Approximate values from a learned model for real and hypothetical materials.

* ZnPt$_2$Co$_2$ (No. 139): ML-DFT-r2SCAN magnetic moment per atom 0.85 μ_B/atom
* Rh$_2$Ag$_2$Ga$_2$Y$_3$La$_2$ (No. 189): ML-DFT-r2SCAN magnetic moment per atom 0.00 μ_B/atom
* TiMnCaLiSi$_2$O$_8$F (No. 14): ML-r2SCAN+U magnetic moment per atom 0.00 μ_B/atom
* Au$_{10}$Pd$_{16}$Co$_5$MnTa$_2$ (No. 2): ML-DFT-r2SCAN magnetic moment per atom 0.39 μ_B/atom
* CaK$_3$HAs$_2$O$_8$ (No. 12): ML-r2SCANh magnetic moment per atom 0.00 μ_B/atom
* Zn$_{16}$TeO$_{15}$ (No. 229): ML-r2SCAN+rVV10 magnetic moment per atom 0.00 μ_B/atom
* Cd$_2$SiBiAsO$_8$ (No. 36): ML-DFT-r2SCAN magnetic moment per atom 0.00 μ_B/atom
* YCu2B2C (I4/mmm): ML-DFT-r2SCAN magnetic moment per atom 0.00 μ_B/atom